Within ML-DFT (r2SCAN), the (10-12) surface of Ta7Tl2C6 (P-3m1) is found to have a surface energy per unit area of 1.65 J m-2. Within ML-hybrid DFT (HSE06), MnAl5Bi5Se16 (P1) is found to have an estimated band gap of 2.08 eV. tetragonal PdPtZn6 (P4/mmm, #123) was studied in ML-DFT (r2SCAN), where its plasma energy equals 7.91 eV. Within ML-DFT-PBEsol, the (105) surface of ZrCo5B2 (Immm) is found to have a surface energy per unit area of 2.92 J m-2. Within ML-r²SCAN with HSE06 band edges, a W_i center in trigonal Hf2(CN2)N2 (P-3m1, #164) (in the growth that favours it most) (remark: further charges may be stable) is found to have a ΔH_f (E_F = E_VBM + E_g/2) of 5.71 eV. Within ML-hybrid DFT (HSE06), tetragonal Cs4Eu4FeNi3O12 (P4/mmm, #123) is found to have an estimated band gap of 0.14 eV. orthorhombic Ca2RhO4 (Pbam, #55) was studied in ML-r²SCAN+U, where its bulk modulus equals 135 GPa. Within ML-r²SCAN with HSE06 band edges, a V_K center in monoclinic KGeS2F (P21/m, #11) (in the growth that favours it most) (remark: further charges may be stable) is found to have a ΔH_f (E_F = E_VBM + E_g/2) of 0.90 eV. SrLaAgHg3Se12 (P-1) was studied in ML-hybrid DFT (HSE06), where its estimated band gap equals 1.23 eV. orthorhombic Tb3GeSe2 (Immm, #71) was studied in ML-DFT (r2SCAN), where its electrical resistivity at 300 K equals 20.9 μΩ cm. the HfSe2 monolayer/In(101) interface was studied in ML-r²SCAN+rVV10 with HSE06 band edges (remark: this method failed a lab check), where its E_c − E_F at the interface equals 0.18 eV. Within ML-DFT (r2SCAN), tetragonal Rb2AlH5 (P4/mmm, #123) (remark: without LO-TO splitting) is found to have a highest optical phonon frequency at Γ of 1657 cm-1. trigonal Se(10-10)/orthorhombic CuSbS2(001), fit 2 was studied in ML-r²SCAN+rVV10 with HSE06 band edges, where its VBO (Se − CuSbS2) equals 0.15 eV. Within ML-r²SCAN with hybrid band edges, amorphous PrYO3 on GaAs (remark: a learned potential made the glass; this method failed a lab check; 4f levels left out) is found to have a conduction band discontinuity (PrYO3 relative to GaAs) of 1.78 eV. Within ML-r²SCAN+rVV10, trigonal As3PO10 (P3121, #152) is found to have a shear elastic modulus of 47.4 GPa. Within ML-r²SCAN+rVV10 with HSE06 band edges, Os(0001) on LiCl(001) (rock salt structure) is found to have an E_c − E_F at the interface of 4.29 eV. Within ML-r²SCAN+rVV10, cubic MgAl2O4(111)/cubic SrZrO3(110) (remark: this method failed a lab check) is found to have a work of separation of 2.63 J m-2. Within ML-r²SCAN+rVV10, cubic RuAl(110)/cubic Tm2O3(110) (remark: this method failed a lab check) is found to have a work of separation of 1.47 J m-2. Zn(0001)/β-YF3-structured YF3(001) was studied in ML-r²SCAN+rVV10 (remark: this method failed a lab check), where its work of separation equals 0.44 J m-2. Within ML-DFT (r2SCAN), Sr3F8 (Cm) is found to have a ΔH_f of -3.43 eV/atom. Within ML-DFT (r2SCAN), Sb3Ba on amorphous ZrO2 (remark: a learned potential made the glass) is found to have an unrelaxed work of adhesion of 1.19 J m-2. Within ML-r²SCAN+rVV10, amorphous HfSiSrON (27.8 at.% Hf, 4.4 at.% Si, 4.4 at.% Sr, 52.6 at.% O and 10.8 at.% N) (remark: a learned potential made the glass) is found to have a density of 8.16 g/cm³. Within ML-DFT (r2SCAN), Y and P on each other's sites in Y12Al7FeAsP (I4/mcm) (charge: 0) is found to have an energy cost of swapping two nearby atoms of 3.40 eV. The (1-11) surface of C8H9NO (P-1) (from the bulk band edges) was studied in ML-DFT (r2SCAN), where its IP equals 5.63 eV.